Properties predicted by machine learning (not calculations):

ML-r2SCAN+rVV10 run on lithium zirconium chloride (Li2ZrCl6) (space group No. 136) finished: effective mass (holes) = 1.8 mₑ
ML-r2SCAN+rVV10 run on Cs2K3Br5 (space group C2/m) finished: me* = 0.4 mₑ
ML-hybrid DFT (HSE06) run on Gd3O4I (space group No. 63), selenium substituting for iodine (remark: further charges may be stable) finished: (+1/0) level relative to the valence band maximum = 0.6 eV
ML-DFT (r2SCAN) run on Ta2B on AlN(10-10) finished: areal energy density of the interface = 2.9 J/m^2
ML-r2SCAN+rVV10 run on Y4PtTeSe2 (space group No. 10) finished: elastic shear modulus = 37 GPa
ML-hybrid DFT (HSE06) run on amorphous Ga14Al12S33Te41 (remark: a learned potential made the glass) finished: estimated energy gap excluding band tails = 1.6 eV
ML-DFT (r2SCAN) run on Sr5Ca4MgTe10 (space group P2/m) finished: elastic shear modulus = 23 GPa
ML-DFT (r2SCAN) run on Zr-Pt-Zn compound ZrPt2Zn (space group No. 225) finished: estimated band gap = 0.0 eV